Values estimated by a neural network for real and hypothetical materials.

(HfO2)0.541(Y2O3)0.182(WO3)0.201(Al2O3)0.075 glass
functional: ML-r²SCAN with HSE06's shift
remark: a learned potential made the glass; this method failed a lab check
refractive index at 633 nm: 2.020

(SiO2)0.565(BaO)0.251(MgO)0.136(Al2O3)0.047 glass
functional: ML-r²SCAN with HSE06's shift
remark: a learned potential made the glass; this method failed a lab check
refractive index at 633 nm: 1.607

amorphous Zn42Ga35In23 oxide
functional: ML-r²SCAN with HSE06's shift
remark: a learned potential made the glass; this method failed a lab check
refractive index at 633 nm: 2.014

amorphous Ti48Si26La26 oxide
functional: ML-r²SCAN with HSE06's shift
remark: a learned potential made the glass; this method failed a lab check
refractive index at 633 nm: 2.044